Estimated by a model fitted to DFT

Calculations on Na migration by the vacancy mechanism in Sc2O3 [Ia-3] (bixbyite, on Sc's site, paired with a vacancy of Sc, charge -5) with surrogate r2SCAN meta-GGA yield a migration barrier of 2.34 eV.
Calculations on interstitial As (As_i) diffusion in zircon-type HfSiO4 (charge state 0) with ML-r2SCAN meta-GGA yield a migration barrier of 0.57 eV.
With ML-estimated HSE06 hybrid DFT, we obtain for interstitial H (H_i) diffusion in bulk 2H-MoS2 (charge state -1) a migration barrier of 1.09 eV.
Calculations on migration of the Te_O–V_O pair in polar orthorhombic HfO2 (charge state 0) with estimated HSE06 hybrid DFT yield a migration barrier of 3.34 eV.
Calculations on migration of the Te_Pt–V_Pt pair in fcc Pt with surrogate r2SCAN meta-GGA yield a migration barrier of 1.29 eV.
With ML-r2SCAN meta-GGA, we obtain for interstitial Br (Br_i) diffusion in wurtzite BeO (charge state -1) a migration barrier of 1.82 eV.
Calculations on interstitial S (S_i) diffusion in tetragonal ZrO2 (charge state -2) with estimated r2SCAN meta-GGA yield a migration barrier of 1.27 eV.
With surrogate HSE06 hybrid DFT, we obtain for interstitial Nb (Nb_i) diffusion in tetragonal TiSrO3 (charge state +5) a migration barrier of 3.14 eV.
With ML-estimated HSE06 hybrid DFT, we obtain for W migration by the interstitial mechanism in Y3Al5O12 [Ia-3d] (garnet, charge +2) a migration barrier of 1.45 eV.
With estimated r2SCAN meta-GGA, we obtain for interstitial Te (Te_i) diffusion in α-quartz SiO2 (charge state +2) a migration barrier of 0.53 eV.
With ML-predicted HSE06 hybrid DFT, we obtain for interstitial Ti (Ti_i) diffusion in bixbyite Y2O3 (charge state 0) a migration barrier of 1.61 eV.
With surrogate r2SCAN meta-GGA, we obtain for P migration by the vacancy mechanism in La2O3 [P-3m1] (hexagonal, on O's site, paired with a vacancy of O, charge -1) a migration barrier of 2.7 eV.
Calculations on interstitial C (C_i) diffusion in zinc-blende InP (charge state -2) with surrogate r2SCAN meta-GGA yield a migration barrier of 1.23 eV.
With estimated r2SCAN meta-GGA, we obtain for interstitial S (S_i) diffusion in 4H-SiC (charge state -2) a migration barrier of 1.55 eV.
Calculations on migration of the F_Se–V_Se pair in zinc-blende ZnSe (charge state +3) with estimated r2SCAN meta-GGA yield a migration barrier of 1.5 eV.
With ML-estimated r2SCAN meta-GGA, we obtain for interstitial Cu (Cu_i) diffusion in diamond-cubic Ge (charge state +2) a migration barrier of 0.16 eV.
Calculations on interstitial Au (Au_i) diffusion in corundum Al2O3 (charge state +2) with ML-predicted r2SCAN meta-GGA yield a migration barrier of 1.93 eV.
Calculations on migration of the F_Co–V_Co pair in fluorite-type CoSi2 with surrogate r2SCAN meta-GGA yield a migration barrier of 3.27 eV.
Calculations on He migration by the interstitial mechanism in Ga2O3 [C2/m] (β-phase, charge 0) with estimated r2SCAN meta-GGA yield a migration barrier of 0.56 eV.
With ML-predicted r2SCAN meta-GGA, we obtain for Bi migration by the interstitial mechanism in TiO2 [I41/amd] (anatase, charge +1) a migration barrier of 1.09 eV.
With ML-estimated r2SCAN meta-GGA, we obtain for Fe migration by the interstitial mechanism in LaAlO3 [R-3c] (rhombohedral, charge +1) a migration barrier of 1.76 eV.
With surrogate r2SCAN meta-GGA, we obtain for interstitial Fe (Fe_i) diffusion in wurtzite ZnO (charge state 0) a migration barrier of 0.72 eV.
Calculations on migration of the Hf_Rh–V_Rh pair in fcc Rh with surrogate r2SCAN meta-GGA yield a migration barrier of 1.96 eV.
With ML-estimated HSE06 hybrid DFT, we obtain for interstitial Fe (Fe_i) diffusion in rhombohedral TaLiO3 (charge state +2) a migration barrier of 1.65 eV.